Machine-learning estimates, not calculations

Crystal  Theory  Remark  Result
hexagonal Tc (101̄0) on orthorhombic YF₃ (010)  estimated r2SCAN+rVV10  this method failed a lab check: work of separation  work per unit area to separate the interface into two free surfaces 0.62 J/m2
tetragonal Hf₃Ge₂ (111) on hexagonal TaSi₂ (101̄0)  estimated r2SCAN+rVV10  -  work per unit area to separate the interface into two free surfaces 3.74 J/m2
cubic K₂SnCl₆ (111) on rhombohedral KSmS₂ (0001)  estimated r2SCAN+rVV10  -  work per unit area to separate the interface into two free surfaces 0.28 J/m2
cubic PrMg₂ (111) on cubic Pd (110)  estimated r2SCAN+rVV10  -  work per unit area to separate the interface into two free surfaces 4.21 J/m2
C2/m Nb6C5(11-1) on Fm-3m Co2FeGa(111)  estimated r2SCAN+rVV10  -  work per unit area to separate the interface into two free surfaces 4.73 J/m2
tetragonal Sn (100) on rhombohedral PtCoO₂ (112̄0)  estimated r2SCAN+rVV10  -  work per unit area to separate the interface into two free surfaces 2.06 J/m2
cubic TmAu (100) on tetragonal ZrAl₃ (001)  estimated r2SCAN+rVV10  -  work per unit area to separate the interface into two free surfaces 2.82 J/m2
hexagonal ScB₂ (112̄0) on tetragonal WO₃ (001)  estimated r2SCAN+rVV10  this method failed a lab check: work of separation  work per unit area to separate the interface into two free surfaces 2.39 J/m2
cubic Ni (111) on hexagonal WC (101̄1)  estimated r2SCAN+rVV10  -  work per unit area to separate the interface into two free surfaces 4.48 J/m2
hexagonal Tc (101̄1) on cubic Co₂MnSi (110)  estimated r2SCAN+rVV10  -  work per unit area to separate the interface into two free surfaces 4.94 J/m2
Ce (001) bonded to Ta₂Si (101)  estimated r2SCAN+rVV10  this method has passed no lab check, and failed one on pairs that react  reversible work per unit area to separate the interface into two free surfaces 3.13 J/m2
I4/mcm Ta2B(101) on P63/mmc Tc(10-10)  estimated r2SCAN+rVV10  -  work per unit area to separate the interface into two free surfaces 5.15 J/m2